Surrogate-model predictions

- Ru5Si3(110) (Pbam)/Cr3Si(110) (Pm-3n) junction: ML-predicted r2SCAN+rVV10 work of separation 5.8 J m-2
- film of In(101) on Si3N4(10−10) (β-silicon nitride structure): ML-predicted r2SCAN+rVV10 (remark: this method failed its lab check) work of separation 1.01 J m-2
- TaAs2(20-1) (C2/m)/TiIr3(100) (Pm-3m) junction: ML-predicted r2SCAN+rVV10 work of separation 3.7 J m-2
- TaB2(0001) (P6/mmm)/CoCr2O4(111) (Fd-3m) junction: ML-predicted r2SCAN+rVV10 (remark: this method failed a lab check: work of separation) work of separation 2.77 J m-2
- SiO2(001) (P41212)/ScAlN2(010) (Pmc21) [wurtzite (10-10)] junction: ML-predicted r2SCAN+rVV10 work of separation 2.79 J m-2
- Rh(110) (Fm-3m)/TlF(001) (Pbcm) junction: ML-predicted r2SCAN+rVV10 (remark: this method failed a lab check: work of separation) work of separation 1.1 J m-2
- HoS(100) (Fm-3m)/NaCl(100) (Fm-3m) junction: ML-predicted r2SCAN+rVV10 (remark: this method failed a lab check: work of separation) work of separation 0.87 J m-2
- film of Na(110) on TaN(10−10) (tungsten carbide structure): ML-predicted r2SCAN+rVV10 (remark: this method has passed no lab check, and failed one on pairs that react) work of separation 1.36 J m-2